| Crystal | Symmetry | Case | Method | Remark | Result |
|---|---|---|---|---|---|
| Si₃Ca on top of SiO₂ | - | - | ML-DFT (r2SCAN) | a learned potential made the glass | unrelaxed work of separation 1.40 J/m² |
| junction between β-(AlₓIn₁₋ₓ)₂O₃ (x = 0.75) and β-AlₓIn₁₋ₓGaO₃ (x = 0.75), coherently strained to (010)-oriented β-Al₀.₇₅Ga₁.₂₅O₃ | - | - | an ML model of a dielectric-dependent hybrid + spin-orbit coupling | this method failed a lab check | hole barrier from the first layer into the second -0.25 eV |
| Cs2HfO3 | Cmcm | - | ML-PBE0 | without LO-TO splitting | top optical phonon 737 cm⁻¹ |
| CaBa₂As₂ | Ibam | Caᵢ center, defect formation energy minimized over growth conditions | ML-r2SCAN+rVV10 with HSE06 band edges | further charges may be stable | formation energy with Fermi level in mid gap 0.86 eV |